Machine-learning estimates, not calculations

At the ML-predicted HSE06 level, a nearest-neighbor pair of Na in place of one Al atom and B in place of one Al atom in wurtzite AlN shows a binding energy of the complex formed via B_Al(+1) + Na_Al(0) → B_Al–Na_Al(+1) of 1 eV.
According to ML-HSE06, the nearest-neighbour configuration of the Sn_Ga substitutional defect and the W_Ga substitutional defect in zinc-blende GaAs has an energy lowering upon pairing, Sn_Ga(+1) + W_Ga(-1) → Sn_Ga–W_Ga(0) of 0.31 eV.
According to ML-HSE06, the first-neighbour pair formed by substitutional Li on the Sn site and the Mg-on-Sn substitution in litharge-type SnO has a complex binding energy for total charge -1 of 0.16 eV.
At the ML-HSE06 level, Ag occupying one Zn site with the Nb-on-Zn substitution as its nearest neighbour in zinc-blende ZnS (F-43m) shows a binding energy (positive if they attract) (Ag_Zn(-1) + Nb_Zn(0) → Ag_Zn–Nb_Zn(-1)) of 0.15 eV.
According to ML-HSE06, substitutional Ga on the Sn sublattice beside substitutional B on the Sn sublattice in rutile SnO2 (P42/mnm) has a pair binding energy for a Fermi level at the valence band's top of 0.68 eV.
According to ML-estimated HSE06, Si on Ge's site next to interstitial Co in diamond-cubic Ge (Fd-3m) has a pair binding energy for a Fermi level at the conduction band's bottom of 0.04 eV.
According to ML-estimated HSE06, the 1NN complex of the Fe interstitial with one Cr atom in an interstitial position in α-quartz SiO2 has a complex binding energy with E_F at mid-gap of 0.19 eV.
At the estimated HSE06 level, the 1NN complex of the Ag_Zr substitutional defect with a single Be interstitial in Hf0.5Zr0.5O2 in hafnia's polar orthorhombic form, with Hf and Zr in alternate (001) planes shows a binding energy (positive if they attract) (between neutral defects) of 7.82 eV.
According to surrogate HSE06, a complex of Cu at a Si site and a C_i interstitial in 4H-SiC has an energy lowering upon pairing, Cu_Si(-2) + C_i(+1) → Cu_Si–C_i(-1) of 2.94 eV.
According to ML-predicted HSE06, the Cu interstitial paired with the P_Ge substitutional defect at nearest-neighbour distance in SiGe, ordered as zinc blende (the real alloy is random) has an energy lowering upon pairing, P_Ge(+1) + Cu_i(-1) → P_Ge–Cu_i(0) of 0.74 eV.
According to ML-estimated HSE06, the nearest-neighbour configuration of a single Ga atom replacing Mg and an interstitial Ni atom in B1 MgO has a binding energy (positive if they attract) (Ga_Mg(+1) + Ni_i(0) → Ga_Mg–Ni_i(+1)) of 0.38 eV.
At the ML-predicted HSE06 level, a magnesium atom occupying a silicon site paired with phosphorus on the silicon site in ZrSiO4 (I41/amd) shows an energy released by the reaction Mg_Si(-1) + P_Si(+1) → Mg_Si–P_Si(0) of 0.58 eV.
According to ML-predicted HSE06, the Si_S-H_i pair in bulk 2H-MoS2 has a binding energy of the +1 complex of 0.8 eV.
According to ML-predicted HSE06, a complex of an arsenic atom occupying a hafnium site and an extra, interstitial cobalt atom in m-HfO2 has a binding energy of the +3 complex of 0.03 eV.
At the ML-HSE06 level, the 1NN complex of O occupying one Si site with an interstitial Co atom in silicon shows a charge-conserving binding energy for O_Si(-1) + Co_i(0) → O_Si–Co_i(-1) of 1.72 eV.
At the surrogate HSE06 level, the V_O-Mn_i complex in rutile TiO2 shows a binding energy of the +6 complex of 0.06 eV.